Properties predicted by machine learning for real and hypothetical materials (not first-principles results).

P7H14Cl2N6OS2 (#2) / ML-r2SCAN+rVV10 shifted to the HSE06 gap / predicted absorption onset relative to the band gap: 0.102 eV
Li2PbMnF6 (#146) / ML-r2SCAN+U shifted to the HSE06 gap / predicted absorption onset relative to the band gap: 0.290 eV
RaSeO4 (#148) / ML-r2SCAN shifted to the HSE06 gap / predicted absorption onset relative to the band gap: 0.690 eV
Ba3LaInS6 (#167) / ML-r2SCAN+rVV10 shifted to the HSE06 gap / predicted absorption onset relative to the band gap: 0.173 eV
Li3PSe2S2 (#4) / ML-r2SCAN+rVV10 shifted to the HSE06 gap / predicted absorption onset relative to the band gap: 0.544 eV
B8H16InN6S2 (#15) / ML-r2SCAN+rVV10 shifted to the HSE06 gap / predicted absorption onset relative to the band gap: 0.084 eV
La18Ir3I4Cl32 (#142) / ML-r2SCAN+rVV10 shifted to the HSE06 gap / predicted absorption onset relative to the band gap: 0.147 eV
CsYGeSe3 (#11) / ML-r2SCAN+rVV10 shifted to the HSE06 gap / predicted absorption onset relative to the band gap: 0.091 eV
K2Bi2SnSe6 (#12) / ML-r2SCAN shifted to the HSE06 gap with spin–orbit coupling / predicted absorption onset relative to the band gap: 0.338 eV
B2MoO6 (#136) / ML-r2SCAN+U shifted to the HSE06 gap / predicted absorption onset relative to the band gap: 0.684 eV
ZrNF (R-3m) / ML-r2SCAN shifted to the HSE06 gap with spin–orbit coupling / predicted absorption onset relative to the band gap: 0.519 eV
RbGd2CuTe4 (Cmcm) / ML-r2SCAN+rVV10 shifted to the HSE06 gap / predicted absorption onset relative to the band gap: 0.480 eV
C28H28CuN2O8 (#2) / ML-r2SCAN+rVV10 shifted to the HSE06 gap / predicted absorption onset relative to the band gap: 0.622 eV
PbBiO(YO4) (P-1) / ML-r2SCAN shifted to the HSE06 gap with spin–orbit coupling / predicted absorption onset relative to the band gap: 0.204 eV
Li4Ho3BiTe8 (R-3m) / ML-r2SCAN+rVV10 shifted to the HSE06 gap (remark: 4f levels left out) / predicted absorption onset relative to the band gap: 0.542 eV
C3H5N3S (#14) / ML-r2SCAN+rVV10 shifted to the HSE06 gap / predicted absorption onset relative to the band gap: 0.064 eV
CsTlGeSeS2 (#12) / ML-r2SCAN+rVV10 shifted to the HSE06 gap / predicted absorption onset relative to the band gap: 0.292 eV
RuO(PO4) (C2/c) / ML-r2SCAN shifted to the HSE06 gap / predicted absorption onset relative to the band gap: 0.089 eV
BaAu2O2Se6 (#2) / ML-r2SCAN+rVV10 shifted to the HSE06 gap / predicted absorption onset relative to the band gap: 0.266 eV
Ge12H12Y2N2O16 (#2) / ML-r2SCAN+rVV10 shifted to the HSE06 gap / predicted absorption onset relative to the band gap: 0.157 eV
Sr3Sc2PuN6 (#12) / ML-r2SCAN shifted to the HSE06 gap / predicted absorption onset relative to the band gap: 0.146 eV
C12H16P2O6S2 (#14) / ML-r2SCAN+rVV10 shifted to the HSE06 gap / predicted absorption onset relative to the band gap: 0.049 eV
KTlCdBr6 (P312) / ML-r2SCAN+rVV10 shifted to the HSE06 gap / predicted absorption onset relative to the band gap: 0.146 eV
BaLaCuSe3 (#11) / ML-r2SCAN+rVV10 shifted to the HSE06 gap / predicted absorption onset relative to the band gap: 0.725 eV
GaCrF4 (#15) / ML-r2SCAN+U shifted to the HSE06 gap / predicted absorption onset relative to the band gap: 0.290 eV
Li2Zr6O13 (#12) / ML-r2SCAN shifted to the HSE06 gap / predicted absorption onset relative to the band gap: 0.196 eV
Sn3Sb6H10O6F6 (#9) / ML-r2SCAN+rVV10 shifted to the HSE06 gap / predicted absorption onset relative to the band gap: 0.113 eV
Cs2CoP4O12 (#14) / ML-r2SCAN+U shifted to the HSE06 gap / predicted absorption onset relative to the band gap: 1.056 eV
TiAg2Bi2S6 (#2) / ML-r2SCAN shifted to the HSE06 gap / predicted absorption onset relative to the band gap: 0.217 eV
AlPaVO6 (#149) / ML-r2SCAN shifted to the HSE06 gap / predicted absorption onset relative to the band gap: 0.081 eV
Y2CrBi3S3O8 (#31) / ML-r2SCAN shifted to the HSE06 gap / predicted absorption onset relative to the band gap: 0.354 eV
KF (#63) / ML-r2SCAN+rVV10 shifted to the HSE06 gap / predicted absorption onset relative to the band gap: 0.077 eV